According to ML-DFT-r2SCAN, HfNaCl₅ in P2₁/c, #14 has a high-frequency dielectric constant ε_∞ (r2SCAN) of 3.0.
At the ML-DFT-r2SCAN level, TaNb2InO9 in P2/c shows a high-frequency dielectric constant ε_∞ (r2SCAN) of 5.1.
At the ML-DFT-r2SCAN level, BiSbO2Se in I4mm shows a high-frequency dielectric constant ε_∞ (r2SCAN) of 10.
At the ML-DFT-r2SCAN level, HgBa₂O₄ in Pbcm, #57 shows a high-frequency dielectric constant ε_∞ (r2SCAN) of 4.5.
According to ML-DFT-HSE06, WPN₃ in P-6m2, #187 has a clamped-ion dielectric permittivity ε(∞) of 8.
At the ML-DFT-r2SCAN level, Ag₂La₂O₂TeS in P4mm, #99 shows a clamped-ion dielectric permittivity ε(∞) of 7.0.
According to ML-DFT-r2SCAN, Ac₂Si₂O₇ in C2/m, #12 has a clamped-ion dielectric permittivity ε(∞) of 3.0.
According to ML-DFT-HSE06, Fe3B7O14 in Cc has a clamped-ion dielectric permittivity ε(∞) of 3.3.
At the ML-DFT-HSE06 level, PbFe₃AsO₁₄SH₆ in R3m, #160 shows a clamped-ion dielectric permittivity ε(∞) of 3.6.
At the ML-DFT-r2SCAN level, BaCF in C2/m, #12 shows a high-frequency dielectric constant ε_∞ (r2SCAN) of 2.8.
At the ML-DFT-HSE06 level, C12H28O4P2PtS4 in P-1 shows a clamped-ion dielectric permittivity ε(∞) of 2.9.
According to ML-HSE06, on the structure from r²SCAN, K₂BO₃H in Pnma, #62 has a high-frequency dielectric constant (HSE06) of 2.3.
According to ML-DFT-r2SCAN, Sc₃Lu₅Na₂O₁₃ in C2, #5 has a clamped-ion dielectric permittivity ε(∞) of 3.7.
According to ML-r²SCAN+rVV10 and HSE06, C₆H₁₂CuN₈O₄ in P-1, #2 has a clamped-ion dielectric permittivity ε(∞) of 2.7.
According to ML-DFT-HSE06, ZrCdN₂ in Pnma, #62 has a clamped-ion dielectric permittivity ε(∞) of 7.7.
According to ML-DFT-HSE06, SrYMgTaO6 in P21 has a clamped-ion dielectric permittivity ε(∞) of 3.8.
According to ML-DFT-r2SCAN, GaTbO₂ in R-3m, #166 has a clamped-ion dielectric permittivity ε(∞) of 6.7.
At the ML-DFT-HSE06 level, LiAlC in P63mc shows a clamped-ion dielectric permittivity ε(∞) of 6.7.
At the ML-DFT-r2SCAN level, WLuN₃ in Ama2, #40 shows a clamped-ion dielectric permittivity ε(∞) of 6.9.
At the ML-DFT-HSE06 level, Ra8Sb4H2O in I4/mmm shows a clamped-ion dielectric permittivity ε(∞) of 7.6.
At the ML-HSE06, on the structure from r²SCAN+rVV10 level, Ba₂B₆O₁₁ in P-1, #2 shows a high-frequency dielectric constant (HSE06) of 2.7.
According to ML-r²SCAN and r²SCAN+rVV10, C15H11NOS2 in P-1 has a clamped-ion dielectric permittivity ε(∞) of 3.4.
According to ML-r²SCAN+U and HSE06, Ni2PdF8 in C2/m has a clamped-ion dielectric permittivity ε(∞) of 3.1.
According to ML-DFT-r2SCAN, CaZn₂C₃O₉ in Cc, #9 has a high-frequency dielectric constant ε_∞ (r2SCAN) of 2.9.
According to ML-r²SCAN+U and HSE06, CrMgBaF₇ in P2₁/c, #14 has a clamped-ion dielectric permittivity ε(∞) of 2.3.
According to ML-DFT-r2SCAN, Al₄PbSb₂O₁₂ in I4/m, #87 has a clamped-ion dielectric permittivity ε(∞) of 3.7.
At the ML-DFT-r2SCAN level, Y₂CaPN₄F in I4/mcm, #140 shows a clamped-ion dielectric permittivity ε(∞) of 5.4.
At the ML-DFT-r2SCAN level, Ta2Co2GaSb in I-42d shows a clamped-ion dielectric permittivity ε(∞) of 20.
At the ML-DFT-HSE06 level, CoBa₂O₄ in Cmcm, #63 shows a clamped-ion dielectric permittivity ε(∞) of 4.0.
According to ML-HSE06, on the structure from r²SCAN, MoNb₂O₆ in C2/m, #12 has a clamped-ion dielectric permittivity ε(∞) of 7.8.
According to ML-DFT-r2SCAN, Y₅Al₁₁O₂₄ in P-1, #2 has a clamped-ion dielectric permittivity ε(∞) of 3.3.
At the ML-DFT-HSE06 level, Ca2Y4Ag4B2O13 in Pnma shows a clamped-ion dielectric permittivity ε(∞) of 3.9.